Estimated by a model fitted to DFT

- Pm-3m ScPt3(111) on P-3m1 SrMg2Sb2(0001): ML-predicted r2SCAN+rVV10 (remark: this method failed a lab check: work of separation) work of separation 1.8 J/m²
- Fm-3m ScB12(111) on Fm-3m VH2(111): ML-predicted r2SCAN+rVV10 work of separation 4.9 J/m²
- PaAs₂(001)/vanadium nitride (100): ML-predicted r2SCAN+rVV10 work of separation 1.2 J/m²
- YGa₂(101̄1)/ThNi₂(101̄0): ML-predicted r2SCAN+rVV10 work of separation 3.3 J/m²
- FeCo(110)/lithium bromide (110): ML-predicted r2SCAN+rVV10 (remark: this method failed a lab check: work of separation) work of separation 0.6 J/m²
- P63/mmc WB2(10-12) on Pnma PtSi(100): ML-predicted r2SCAN+rVV10 work of separation 3.1 J/m²